Pd3ReCd3Rb2F28 (I2_12_12_1) by ML-r2SCAN shifted to the HSE06 gap -> optical absorption edge at 10 μm⁻¹ (direct transitions only) 2.53 eV
Pb4SeCl6 (Imm2) by ML-r2SCAN shifted to the HSE06 gap + SOC -> optical absorption edge at 10 μm⁻¹ (direct transitions only) 3.03 eV
Ga3O4At (P4/mmm) by ML-r2SCAN shifted to the HSE06 gap -> optical absorption edge at 10 μm⁻¹ (direct transitions only) 3.98 eV
AgIn8P7F48 (P1) by ML-r2SCAN shifted to the HSE06 gap -> optical absorption edge at 10 μm⁻¹ (direct transitions only) 4.30 eV
MoAlBa2O6 (C2/m) by ML-r2SCAN+U shifted to the HSE06 gap -> optical absorption edge at 10 μm⁻¹ (direct transitions only) 3.09 eV
BeRbFrF4 (P2_1/m) by ML-r2SCAN shifted to the HSE06 gap -> optical absorption edge at 10 μm⁻¹ (direct transitions only) 9.72 eV
GdBe2La5O11 (Pna2_1) by ML-r2SCAN shifted to the HSE06 gap -> optical absorption edge at 10 μm⁻¹ (direct transitions only) 6.27 eV
Tl3Sb2ScS6 (C2/m) by ML-r2SCAN shifted to the HSE06 gap + SOC -> optical absorption edge at 10 μm⁻¹ (direct transitions only) 1.72 eV